A fitted model's guesses for real and hypothetical materials (not first-principles results)

ML-r2SCAN with HSE06 band edges run on trigonal BAsS4 in P3121, trigonal, B-site Ge (Ge_B), at the chemical potential limit most favorable to the defect (remark: further charges may be stable) finished: midgap formation energy = 1.0 eV